Neural-network predictions for known or invented materials (not first-principles results).

Compound & Space group & System & Method & Remark & Result \\
\hline
KTaO₃/Ba₀.₅Pb₀.₅ZrO₃ interface, (001) orientation, at the in-plane lattice constant of SrHf₀.₇₅Ti₀.₂₅O₃ & - & - & an ML model of a dielectric-dependent hybrid + spin-orbit coupling & this method failed a lab check & CBO (Ba₀.₅Pb₀.₅ZrO₃ − KTaO₃) 1.11 eV \\
TiN(001) on TiAl-ended Ti3AlN(001) (antiperovskite structure) & - & - & ML-r²SCAN+rVV10 & this method failed a lab check & work of interfacial separation per unit area 2.16 J/m^2 \\
Sn₃(AsO₄)₂ & R3̄m & Sn vacancy, under the most favorable growth conditions for the defect & ML-r²SCAN with HSE06 band edges & further charges may be stable & midgap formation energy 0.59 eV \\
LiAcSe₂ & I4₁/amd & (1 0 1) slab & ML-r²SCAN+rVV10 & - & surface energy per unit area 0.51 J/m^2 \\